Machine-learning estimates, not calculations

ML-predicted r2SCAN+rVV10 predicts that Cmc21 K2S3(010) on Pna21 ZnSiN2(010) has a work of separation (WoS) of 0.84 J m-2. ML-predicted r2SCAN+rVV10 predicts that Mn2Au(001) on a beryllium(10-10) substrate has a work of separation (WoS) of 3.51 J m-2. ML-predicted r2SCAN+rVV10 gives YMg(100) on an AuSn(10-10) substrate a work of separation (WoS) of 2.61 J m-2. ML-predicted r2SCAN+rVV10 predicts that zirconium dihydride (101) on a ScPt(111) substrate has a work of separation (WoS) of 2.24 J m-2. ML-predicted r2SCAN+rVV10 gives scandium monogermanide (010) on a strontium cyanamide (01-12) substrate (remark: this method failed a lab check: work of separation) a work of separation (WoS) of 1.22 J m-2. ML-predicted r2SCAN+rVV10 gives silver(111) on a silica(110) (rutile type) substrate (remark: this method failed a lab check: a work of adhesion's change between two substrates) an interfacial cleavage energy of 0.74 J m-2. ML-predicted r2SCAN+rVV10 gives Pm-3m YPt3(110) on P-3m1 HfTe2(0001) a work of separation (WoS) of 1.53 J m-2. ML-predicted r2SCAN+rVV10 predicts that terbium monotelluride (100) on a ZrNi3(0001) substrate has a work of separation (WoS) of 2.04 J m-2. ML-predicted r2SCAN+rVV10 gives lanthanum copper oxyselenide (101) on a RbErS2(10-11) substrate a work of separation (WoS) of 0.84 J m-2. ML-predicted r2SCAN+rVV10 gives P-6m2 ZrTe(11-20) on Fm-3m Pd(100) a work of separation (WoS) of 3.15 J m-2. ML-predicted r2SCAN+rVV10 gives ZrPtGe(101) on a barium stannate (100) substrate (remark: this method failed a lab check: work of separation) a work of separation (WoS) of 2.4 J m-2. ML-predicted r2SCAN+rVV10 gives zirconium nitride (100) on a calcium tungstate (001) substrate (remark: this method failed a lab check: work of separation) a work of separation (WoS) of 1.31 J m-2.